Task: estimate the ML-DFT-r2SCAN result for HfGa₂ in contact with H-terminated diamond(110).
Answer: interface energy 0.53 J/m²

Task: estimate the ML-DFT-r2SCAN result for HfC on AlP(001).
Answer: interface energy 1.06 J/m²

Q: What does ML-DFT-r2SCAN give for Hf₅Si₃ in contact with β-Ga₂O₃(001)?
A: The interface energy is -2.03 J/m².

Task: estimate the ML-DFT-r2SCAN result for HfSi₂ in contact with Cd₂SeTe(001).
Answer: interface energy -0.09 J/m²

Q: What does ML-DFT-r2SCAN give for TiAl in contact with diamond(111)?
A: The interface energy is 2.36 J/m².

Q: What does ML-DFT-r2SCAN give for LaS in contact with CdSe(0001)?
A: The interface energy is -0.64 J/m².

Q: What does ML-DFT-r2SCAN give for Cr₃Si in contact with AlGaAs₂(110)?
A: The interface energy is 2.14 J/m².

Q: What does ML-DFT-r2SCAN give for MgIr₂ in contact with ZnTe(110)?
A: The interface energy is 0.63 J/m².

Q: What does ML-DFT-r2SCAN give for Y3Ge5 on InAs(110)?
A: The interface energy is -0.15 J/m².

Task: estimate the ML-DFT-r2SCAN result for Er3Si5 on c-BN(110).
Answer: interface energy 2.72 J/m²

Task: estimate the ML-DFT-r2SCAN result for AuIn₂ in contact with Ge(110).
Answer: interface energy 0.75 J/m²

Task: estimate the ML-DFT-r2SCAN result for CaAg in contact with AlGaSb₂(001).
Answer: interface energy -1.01 J/m²

Task: estimate the ML-DFT-r2SCAN result for HfN in contact with ZnS(001).
Answer: interface energy 0.43 J/m²

Task: estimate the ML-DFT-r2SCAN result for RhSn on SiGe(110).
Answer: interface energy 0.37 J/m²

Task: estimate the ML-DFT-r2SCAN result for HfGa₂ in contact with GaN(101̄0).
Answer: interface energy 0.88 J/m²

Q: What does ML-DFT-r2SCAN give for V3Pd on O-terminated diamond(001)?
A: The interface energy is -3.92 J/m².

Q: What does ML-DFT-r2SCAN give for VNi₂ in contact with GaAs(100)?
A: The interface energy is 1.00 J/m².

Task: estimate the ML-DFT-r2SCAN result for Cr₃Ga in contact with AlP(110).
Answer: interface energy 1.63 J/m²

Task: estimate the ML-DFT-r2SCAN result for Co in contact with O-terminated diamond(100).
Answer: interface energy -0.14 J/m²

Task: estimate the ML-DFT-r2SCAN result for HfPt₃ in contact with SiGe(100).
Answer: interface energy 0.73 J/m²

Q: What does ML-DFT-r2SCAN give for ScNi5 on BAs(001)?
A: The interface energy is 0.52 J/m².

Task: estimate the ML-DFT-r2SCAN result for RhIn on GaN(10-10).
Answer: interface energy 1.65 J/m²

Task: estimate the ML-DFT-r2SCAN result for NiSi in contact with AlGaSb₂(001).
Answer: interface energy 1.07 J/m²

Q: What does ML-DFT-r2SCAN give for TiN in contact with Si(100), with interfacial Ir?
A: The interface energy is 1.52 J/m².